Q: What does ML-r2SCAN+rVV10 with HSE06 band edges give for InGaAs2(100) [zincblende (110)] on top of monoclinic HfZrO4(102) [ferroelectric hafnia (210)], fit 3?
A: The VBM of InGaAs2 relative to HfZrO4 is 3.28 eV.

Task: estimate the ML-r2SCAN result for Mo2Sc25Y6 (I-4m2, no. 119).
Answer: predicted bandgap 0.00 eV

Q: What does ML-r2SCAN with HSE06's shift give for amorphous Ta58Hf24La18 oxide (remark: a learned potential made the glass; this method failed a lab check)?
A: The predicted Tauc bandgap E_g is 4.87 eV.

Task: estimate the ML-r2SCAN result for amorphous S67Sr33 oxide (remark: a learned potential made the glass).
Answer: formation energy E_f -2.45 eV atom⁻¹

Task: estimate the ML-r2SCAN+rVV10 with HSE06 band edges result for SrTiO3(110) on top of RbSmO2(10-14) (remark: 4f levels left out).
Answer: VBM of SrTiO3 relative to RbSmO2 -0.97 eV

Q: What does ML-r2SCAN+rVV10 with HSE06 band edges give for a vacant K site (Va(K)) in SnYKBr6 (P-31c, no. 163) (remark: further charges may be stable)?
A: The E(0/-) - E_VBM is 0.96 eV.

Q: What does ML-HSE06 give for the (100) surface of Mn(WO3)2 (P21/c) (from the bulk band edges)?
A: The ionization energy is 5.38 eV.

Q: What does ML-r2SCAN+rVV10 give for Zn3SiPS2Cl3 (P4/m)?
A: The ΔE_f is -1.00 eV atom⁻¹.

Task: estimate the ML-r2SCAN and r2SCAN+rVV10 result for Mg5SiTe4SeS2 (P-1, no. 2).
Answer: low-frequency dielectric constant 8.9

Task: estimate the ML-r2SCAN+rVV10 with HSE06 band edges result for a vacant W site (Va(W)) in W4Mg3Se8Br6 (P312, no. 149) (Δμ at the growth limit of lowest defect ΔH_f) (remark: further charges may be stable).
Answer: formation energy with the Fermi level at midgap 3.40 eV

Task: estimate the ML-HSE06 result for VOI2F (C2/m, no. 12).
Answer: predicted bandgap 0.21 eV

Task: estimate the ML-r2SCAN+rVV10 result for K3TlTe2O6 (P-3, no. 147).
Answer: hole eff. mass 1.82 mₑ

Task: estimate the ML-r2SCAN result for Zn5AuNi4 (P4/mmm, no. 123).
Answer: Drude plasma frequency 6.15 eV

Q: What does ML-r2SCAN+rVV10 give for the SrGeTe3 (100) surface (C2/m, no. 12) (from the bulk band edges)?
A: The ionization energy is 5.19 eV.

Task: estimate the ML-DD-RSH-CAM result for P-site Se (Se(P)) in In4AsP3 (Amm2, no. 38) (remark: further charges may be stable).
Answer: E(+/0) - E_VBM 1.13 eV

Task: estimate the ML-HSE06 with spin–orbit coupling result for In0.25Ga0.75As0.6875Sb0.3125/In0.75Al0.25As0.0625P0.9375 on GaAs(001) (remark: this method failed a lab check).
Answer: VBM of In0.25Ga0.75As0.6875Sb0.3125 relative to In0.75Al0.25As0.0625P0.9375 1.03 eV

Task: estimate the ML-r2SCAN result for PbCs2Te2 (P2_1/c, no. 14).
Answer: ΔE_f -0.96 eV atom⁻¹

Task: estimate the ML-r2SCAN result for ReSiGe3As4 (P3m1, no. 156).
Answer: predicted bandgap 0.20 eV

Task: estimate the ML-r2SCAN result for a-Sr–Si–Al–O (17.5 at.% Sr, 14.2 at.% Si, 8.9 at.% Al and 59.3 at.% O) (remark: a learned potential made the glass).
Answer: predicted energy gap including band tails 4.17 eV

Task: estimate the ML model of a dielectric-dependent hybrid with spin–orbit coupling result for the SrSnO3–NaSbO3 heterointerface, (001) orientation, at the in-plane lattice constant of KTa0.25Nb0.75O3 (remark: this method failed a lab check).
Answer: VBM of SrSnO3 relative to NaSbO3 -0.05 eV

Q: What does ML-r2SCAN with HSE06's shift give for a-Mg–Ti–P–O (19.6 at.% Mg, 10 at.% Ti, 8.8 at.% P and 61.6 at.% O) (remark: a learned potential made the glass; this method failed a lab check)?
A: The predicted Tauc bandgap E_g is 4.46 eV.

Task: estimate the ML-r2SCAN+rVV10 result for amorphous Hf62Sr23Si15 oxide (remark: a learned potential made the glass).
Answer: gravimetric density 7.14 g/cm^3

Task: estimate the ML-r2SCAN result for BeMg4Si10O25 (Cmme, no. 67) (remark: without LO-TO splitting).
Answer: highest phonon wavenumber at q = 0 (without LO–TO splitting) 1255 cm^-1

Q: What does ML-r2SCAN give for RuCoNb (P6_3/mmc, no. 194)?
A: The elastic shear modulus is 109 GPa.